Al(001) coating on MgWO4(010); ML-r2SCAN+rVV10 (remark: this method failed a lab check); work of separation: 0.61 J/m²